Wherever a method is named below, the value is a machine-learned estimate of what it would give, not a calculation or measurement. Some random noise has been added.

Using ML-estimated HSE06, we find that the binding energy (positive if they attract) (between neutral defects) for interstitial Au next to interstitial H in wurtzite ZnO (P63mc) is 1.9 eV.
In this work, the binding energy (positive if they attract) (between neutral defects) for a complex of an Au interstitial and a P atom occupying a Si lattice site in beta-silicon nitride at the ML-estimated HSE06 level is 2.9 eV.
For a nearest-neighbor Sb$_\text{Ge}$–Na$_\text{Si}$ pair in zinc-blende SiGe (ordered mixed crystal), we find the ML-estimated HSE06 binding energy E$_{b}$ (positive means attraction) for neutral pair from neutral constituents to be 1.8 eV.
This section concerns Ga(010)/WSi-terminated W5Si3-type W5Si3(110) with 8.0e14 atoms/cm² of sulfur between film and substrate (remark: not checked against measurements), whose separation energy per unit area (after relaxation, impurity kept on the side that minimizes the energy) in ML-estimated r2SCAN is 0.5 J m⁻².
ML-estimated HSE06 | the H_i defect added to a monovacancy with three Se substituted in its first shell in diamond cubic Si (Fd-3m) | neutral-interstitial binding energy | 3.08 eV
This section concerns the Mo_i-Ni_i associate in tungstenite (S2W) (No. 194), whose pair binding energy for neutral pair from neutral constituents (> 0 is attractive) in ML-estimated HSE06 is 0.78 eV.
Using ML-estimated r2SCAN, we find that the separation energy per unit area (after relaxation, impurity kept on the side that minimizes the energy) for Na(110) in contact with fluorite-type SrF2(111) across an interface containing oxygen at a coverage of 1.00 ML (remark: not checked against measurements) is 0.8 J m⁻².
Density functional theory with ML-estimated HSE06 puts the binding energy of the complex (neutral defects, isolated defects minus complex) for interstitial W next to interstitial W in zinc-blende SiGe (F-43m, an ordered alloy) at 0.6 eV.
ML-estimated HSE06 puts the cumulative binding energy for the Zn2CV complex in elemental silicon-I (remark: all defects neutral) at 3.45 eV.
The short answer is that the ML-estimated r2SCAN+rVV10 interfacial work of separation for a film of Ru(0001) on X2 oxyorthosilicate-type Y2SiO5(-111) with a sheet density of 6.6e14 hydrogen atoms per cm² at the interface (remark: this method failed a lab check: a work of adhesion's change between two substrates) is about 1.13 J m⁻².
Question: For zinc at a site normally held by Si where BeAu meets Si(111) (remark: an idealized interface), what is the segregation energy (energy change on moving the dopant from inside the semiconductor to its most stable interface site) in ML-estimated r2SCAN? Answer: -1.0 eV.
When a film of In(101) on V-terminated aluminium diboride-type VB2(0001) with 8.6e14 hydrogen atoms per square centimetre at the interface (remark: not checked against measurements) is treated with ML-estimated r2SCAN, the relaxed film-substrate work of separation is 1.3 J m⁻².
ML-estimated HSE06 | the (Nb_{Sn} + Cu_{i}) complex in rutile tin dioxide | E_bind (positive = bound) for neutral pair from neutral constituents | 0.5 eV
The ML-estimated HSE06 result for the association energy (energy released on pairing) for neutral pair from neutral constituents of a Cl–Hf defect pair (Cl(Ge)–Hf(Ge)) in germanium is about 2.3 eV.
ML-estimated HSE06 binding energy of the complex (isolated defects minus complex) for neutral defects for the oxygen–tellurium complex (O_i–Te_C) in 4H-silicon carbide: 2.5 eV.
The ML-estimated r2SCAN value of the segregation energy (final minus initial energy as the dopant leaves the semiconductor interior for the best interface site) for the Cl_i defect at the Si(001) face beneath a layer of a-Y2O3 (remark: an idealized interface; a learned potential made the glass) is -5.29 eV.
